Source of all values: a machine-learned model estimating the named method's output, not calculations or measurements. Some random noise has been added.

Evaluating the energy of segregation (dopant at the optimal interface site minus dopant in the semiconductor) for a single H interstitial at the buried interface of amorphous ErLaO3-covered Si(001) (remark: an idealized interface; a learned potential made the glass) with ML-r2SCAN gives -1.53 eV.
For an interface between Ni2Ge (Co2Si type) and Si(110) containing an interstitial Ni atom (remark: an idealized interface), the dopant segregation energy expected from ML-r2SCAN is -1.70 eV.
This section concerns Nb(110) on TiO2-ended cubic perovskite-type BaTiO3(001) with F at a dose of 1.4e15 cm^-2 between them (remark: this method failed a lab check: a work of adhesion's change between two substrates), whose work of adhesion (energy per area to part the interface into relaxed surfaces, leaving the impurity where the energy is lower) in ML-r2SCAN+rVV10 is 1.0 J/m2.
Estimated pairing energy (isolated neutral defects minus neutral pair, positive if bound) for the Hf_i defect directly beside one B atom in place of a host In atom in In0.5Ga0.5As, with In and Ga in alternate (001) planes (the real alloy is mostly random) (ML-HSE06): 0.7 eV.
Modelling TiN(001) on Mo-ended Mo3Si(110) (A15 structure) with F at 5.0 atoms per nm² trapped beneath the film (remark: this method has passed no lab check, and failed one on pairs that react) with ML-r2SCAN+rVV10, one finds that the work of separation (relaxed, with the impurity staying on whichever surface gives the lower energy) is 1.1 J/m2.
The ML-HSE06 prediction for the defect-pair binding energy (all species neutral, positive for attraction) of a pair of adjacent defects in WSe2 (P63/mmc) comprising the Br_Se substitutional defect and substitutional Zn on the W site is 2.1 eV.
What does ML-r2SCAN give for the relaxed separation energy per unit area of the Zn(0001)-on-Ti-ended Mn5Si3-type Ti5Si3(10-11) interface carrying N impurities at 6.6e14 cm⁻² (remark: not checked against measurements)? 1.0 J/m2.
With ML-HSE06, the pair binding energy for a pair of adjacent defects in CdTe (F-43m) comprising Cl substituting for Te and the Ti interstitial (remark: all defects neutral) is 0.8 eV.
This section concerns a single Cl interstitial added to a cluster of two In substituted next to a vacancy in Ge, whose interstitial trapping energy (energy before capture minus energy after, neutral charge states throughout) in ML-HSE06 is 3.00 eV.
Based on ML-HSE06, the pair binding energy (energy of the isolated neutral defects minus that of the neutral pair) for the 1NN complex of H at a site normally held by O with Si on the Cu sublattice in Cu2O is estimated at 1.04 eV.
The short answer is that the ML-r2SCAN interfacial work of separation (both surfaces relaxed, impurity retained by the one that binds it more strongly) for the Ir(001)-on-antifluorite-type Na2O(111) interface carrying an amount of Al equivalent to 0.40 ML (remark: not checked against measurements) is about 2.1 J/m².
Using ML-HSE06, we find that the binding energy (neutral pair relative to its separate neutral parts, positive if bound) for the product of a single Sc interstitial falling into an empty S lattice site in zinc-blende ZnS is 2.6 eV.
